Surrogate-model predictions

ML-HSE06 run on ZnTe in F-43m, Br migration by the interstitial mechanism, zinc-blende, charge -1 finished: migration barrier = 0.94 eV
surrogate HSE06 run on zircon-type ZrSiO4, (Sc_{Zr} + Sc_{Zr}) complex finished: binding energy of the complex (positive means attraction) for neutral pair from neutral constituents = 0.55 eV
ML-HSE06 run on α-Al2O3 in R-3c, Be on Al's site next to Zr on Al's site finished: binding energy of the complex (positive means attraction) for Fermi energy at mid-gap = 0.81 eV
ML-predicted HSE06 run on C in Fd-3m, O on C's site next to interstitial C finished: binding energy of the complex (positive means attraction) for (O_{C}-C_{i})^+1 formed from O_{C}^+1 + C_{i}^0 = 4.61 eV
surrogate HSE06 run on monoclinic hafnia in No. 14, (Sr_{Hf} + Co_{i}) complex (remark: shallow levels aren't counted) finished: charge-state transition level (+3/+1) referenced to the VBM = 0.46 eV
ML-HSE06 run on monoclinic InGaZnO4 (IGZO) in No. 10, (Fe_{In} + S_{O}) complex, ordered alloy structure (remark: shallow levels aren't counted) finished: charge-state transition level (+4/+2) referenced to the VBM = 0.64 eV
estimated HSE06 run on cuprite (copper(I) oxide), (As_{O} + Cl_{i}) complex finished: binding energy of the complex (positive means attraction) for Fermi energy at the valence band edge = 0.71 eV
surrogate HSE06 run on monoclinic HfZrO4 (HZO) in No. 7, (Ge_{Hf} + Ta_{Hf}) complex, ordered alloy structure finished: binding energy of the complex (positive means attraction) for neutral pair from neutral constituents = 0.48 eV
ML-estimated r2SCAN run on cubic Au (gold) in No. 225, vanadium–vacancy pair moving on the gold sublattice, fcc finished: migration barrier = 0.76 eV
surrogate HSE06 run on hexagonal lanthana, (Ga_{La} + V_{O}) complex finished: binding energy of the complex (positive means attraction) for (Ga_{La}-V_{O})^+2 formed from Ga_{La}^0 + V_{O}^+2 = 0.61 eV
ML-predicted HSE06 run on monoclinic gallium(III) oxide, (As_{O} + V_{O}) complex finished: binding energy of the complex (positive means attraction) for neutral pair from neutral constituents = 0.9 eV
ML-estimated HSE06 run on zincblende gallium arsenide, (Ta_{Ga} + Li_{i}) complex finished: binding energy of the complex (positive means attraction) for Fermi energy at the conduction band edge = 0.19 eV